ML estimates (not calculations)

We ran ML-DFT-r2SCAN on Mg2LiPd9 (space group P4/mmm) and found that its elastic constant (C13) is 124 GPa.

When ScBiAg2Se4 (space group P2/m) (T = 300 K) is calculated with ML-DFT-r2SCAN, the lattice thermal diffusivity is 0.48 mm²/s.

When CoV4As (space group I422) is calculated with ML-DFT-r2SCAN, the interband ε2 (1.5 eV) is 39.4.

When W2Pt3Ir3In8O22 (space group Fdd2) is calculated with ML-DFT-r2SCAN, the spin polarisation at Fermi level is -26 %.

When Fm-3m TiC(100) on Pm-3m ScF3(110) is calculated with ML-r²SCAN+rVV10, the shortest distance across is 2.09 Å.

When Ca5Ag4Au (space group P4/mmm) is calculated with ML-DFT-r2SCAN, the resistivity times mean free path along best axis is 9.8 ×10⁻¹⁶ Ω m².

When I41/amd BaCu2O2(100) with a Pbam Ru5Si3(010) overlayer is calculated with ML-r²SCAN+rVV10 with HSE06 band edges (remark: this method failed a lab check), the hole barrier is 1.60 eV.

We ran ML-DFT-HSE06 on BLuO3 (space group C2/m) and found that its birefringence is 0.058.

We ran ML-DFT-r2SCAN on Ba5PdAg2O (space group Cmc21) and found that its formation energy with spin-orbit coupling is -0.81 eV/atom.

When TiZnCuKSe3S (space group P1) (T = 300 K) is calculated with ML-r²SCAN+rVV10, the frequency below which heat is carried (50%) is 29.6 cm-1.

We ran ML-r²SCAN+rVV10 on BaNa2(CO3)2 (space group P-3) and found that its cohesive energy is 5.49 eV/atom.

We ran ML-r²SCAN+rVV10 on Ca5P4 (space group Cmce) and found that its elastic constant (C66) is 33.0 GPa.